Estimated by a model fitted to DFT

compound  space group  case  theory  remark  result
h-BN  P63/mmc  Al on B's site next to Cd on B's site  ML-HSE  -  E$_{b}$ for neutral pair from neutral constituents (isolated defects minus complex) 0.43 eV
AlN (aluminium nitride)  -  nearest-neighbor Si$_\text{Al}$–Al$_\text{i}$ pair  ML-estimated HSE  -  E$_{b}$ for Si$_\text{Al}$ (q = +1) + Al$_\text{i}$ (q = +3) -> (Si$_\text{Al}$–Al$_\text{i}$) (q = +4) (isolated defects minus complex) -1.56 eV
Ge (germanium)  -  nearest-neighbor Mo$_\text{Ge}$–Sb$_\text{Ge}$ pair  ML-HSE  -  E$_{b}$ for Mo$_\text{Ge}$ (q = 0) + Sb$_\text{Ge}$ (q = +1) -> (Mo$_\text{Ge}$–Sb$_\text{Ge}$) (q = +1) (isolated defects minus complex) 0.33 eV
GaSb (gallium(III) antimonide)  -  zirconium interstitial migration, singly positive  ML-predicted r²SCAN  -  migration barrier 1.69 eV
Si (elemental silicon)  -  nearest-neighbor Co$_\text{Si}$–P$_\text{Si}$ pair  ML-HSE  -  E$_{b}$ for Co$_\text{Si}$ (q = -1) + P$_\text{Si}$ (q = +1) -> (Co$_\text{Si}$–P$_\text{Si}$) (q = 0) (isolated defects minus complex) 0.92 eV
GeO$_{2}$ (germanium oxide)  P3$_{1}$21  arsenic interstitial migration, α-quartz, net charge +5  estimated HSE  -  migration barrier 1.48 eV
monoclinic HfO2  P21/c  Ti on Hf's site next to interstitial H  surrogate HSE  -  E$_{b}$ for Ti$_\text{Hf}$ (q = -1) + H$_\text{i}$ (q = +1) -> (Ti$_\text{Hf}$–H$_\text{i}$) (q = 0) (isolated defects minus complex) 0.57 eV
tetragonal strontium titanium oxide  I4/mcm  nearest-neighbor Ge$_\text{Ti}$–N$_\text{O}$ pair  surrogate HSE  -  E$_{b}$ for Ge$_\text{Ti}$ (q = 0) + N$_\text{O}$ (q = +2) -> (Ge$_\text{Ti}$–N$_\text{O}$) (q = +2) (isolated defects minus complex) 0.2 eV
HfZrO$_{4}$ (hafnium zirconate)  Pc  nearest-neighbor Be$_\text{Zr}$–Sr$_\text{Hf}$ pair, an ordered alloy  estimated HSE  -  E$_{b}$ for Be$_\text{Zr}$ (q = 0) + Sr$_\text{Hf}$ (q = 0) -> (Be$_\text{Zr}$–Sr$_\text{Hf}$) (q = 0) (isolated defects minus complex) 2.11 eV
zinc-blende GaP  F-43m  As on Ga's site next to Zr on Ga's site  ML-estimated HSE  -  E$_{b}$ for As$_\text{Ga}$ (q = 0) + Zr$_\text{Ga}$ (q = -1) -> (As$_\text{Ga}$–Zr$_\text{Ga}$) (q = -1) (isolated defects minus complex) 0.46 eV
ZrO$_{2}$ (zirconium oxide)  P2$_{1}$/c  aluminum interstitial migration, monoclinic, triply positive  estimated r²SCAN  -  migration barrier 2.21 eV
4H-carborundum  -  nearest-neighbor Pt$_\text{C}$–Sc$_\text{Si}$ pair  ML-predicted HSE  shallow levels aren't counted  ε(2+/+) − E$_{v}$ 0.61 eV
ZnO (zinc monoxide)  -  nearest-neighbor Li$_\text{i}$–Ni$_\text{i}$ pair  surrogate HSE  -  E$_{b}$ for E$_{F}$ at the VBM (isolated defects minus complex) -0.92 eV
2H-molybdenum(IV) sulfide  P6$_{3}$/mmc  nearest-neighbor W$_\text{Mo}$–N$_\text{i}$ pair  ML-HSE  -  E$_{b}$ for neutral pair from neutral constituents (isolated defects minus complex) 0.11 eV
GaAs (gallium monoarsenide)  -  nearest-neighbor C$_\text{Ga}$–Cr$_\text{i}$ pair  ML-predicted HSE  -  E$_{b}$ for C$_\text{Ga}$ (q = +1) + Cr$_\text{i}$ (q = +1) -> (C$_\text{Ga}$–Cr$_\text{i}$) (q = +2) (isolated defects minus complex) 0.12 eV
sapphire (aluminium oxide)  -  nearest-neighbor Fe$_\text{Al}$–v$_\text{O}$ pair  ML-estimated HSE  -  E$_{b}$ for Fe$_\text{Al}$ (q = -2) + v$_\text{O}$ (q = -1) -> (Fe$_\text{Al}$–v$_\text{O}$) (q = -3) (isolated defects minus complex) 1.74 eV
GaN (gallium mononitride)  -  nearest-neighbor Mn$_\text{Ga}$–S$_\text{N}$ pair  ML-HSE  -  E$_{b}$ for Mn$_\text{Ga}$ (q = +1) + S$_\text{N}$ (q = +1) -> (Mn$_\text{Ga}$–S$_\text{N}$) (q = +2) (isolated defects minus complex) -0.12 eV
Ga$_{2}$O$_{3}$ (gallia)  C2/m  molybdenum interstitial migration, β-phase, singly positive  ML-HSE  -  migration barrier 0.6 eV
ZnTe (zinc telluride)  -  zinc-vacancy-assisted migration of zinc-site lutetium, singly negative  ML-predicted HSE  -  migration barrier 1.47 eV
bixbyite indium sesquioxide  Ia$\bar{3}$  nearest-neighbor Be$_\text{In}$–Mn$_\text{In}$ pair  estimated HSE  -  E$_{b}$ for Fermi level at the host's own trapped hole's level (isolated defects minus complex) -0.1 eV
WS$_{2}$ (tungsten(IV) sulfide)  P6$_{3}$/mmc  bromine interstitial migration, bulk 2H, singly positive  ML-estimated r²SCAN  -  migration barrier 0.71 eV
rutile tin(IV) oxide  P4$_{2}$/mnm  nearest-neighbor Ga$_\text{Sn}$–Mn$_\text{i}$ pair  ML-predicted HSE  -  E$_{b}$ for Ga$_\text{Sn}$ (q = -1) + Mn$_\text{i}$ (q = +3) -> (Ga$_\text{Sn}$–Mn$_\text{i}$) (q = +2) (isolated defects minus complex) 2.11 eV
La$_{2}$O$_{3}$ (lanthanum(III) oxide)  P$\bar{3}$m1  oxygen-vacancy-assisted migration of oxygen-site carbon, hexagonal, doubly positive  surrogate r²SCAN  -  migration barrier 0.98 eV
MgO (magnesium monoxide)  -  nearest-neighbor In$_\text{Mg}$–Na$_\text{i}$ pair  surrogate HSE  shallow levels aren't counted  ε(2+/+) − E$_{v}$ 5.56 eV
Si$_{2}$N$_{2}$O (disilicon dinitride oxide)  Cmc2$_{1}$  nearest-neighbor O$_\text{N}$–Re$_\text{Si}$ pair  estimated HSE  shallow levels aren't counted  ε(-/2-) − E$_{v}$ 5.45 eV
ZnSe  F-43m  Fe migration by the interstitial mechanism, zinc-blende, charge +3  ML-HSE  -  migration barrier 0.92 eV
NiSi  Pnma  Cl migration by the vacancy mechanism, orthorhombic, on Ni's site, paired with a vacancy of Ni  ML-r²SCAN  -  migration barrier 2.28 eV
cubic boron monoarsenide  -  nearest-neighbor As$_\text{B}$–Zr$_\text{B}$ pair  ML-predicted HSE  -  E$_{b}$ for E$_{F}$ at the CBM (isolated defects minus complex) 0.24 eV
beta-trisilicon tetranitride  -  nearest-neighbor Na$_\text{Si}$–K$_\text{i}$ pair  estimated HSE  -  E$_{b}$ for Na$_\text{Si}$ (q = -2) + K$_\text{i}$ (q = +1) -> (Na$_\text{Si}$–K$_\text{i}$) (q = -1) (isolated defects minus complex) 2.01 eV
TiO$_{2}$ (titanium(IV) oxide)  I4$_{1}$/amd  phosphorus interstitial migration, anatase, triply positive  estimated r²SCAN  -  migration barrier 1.68 eV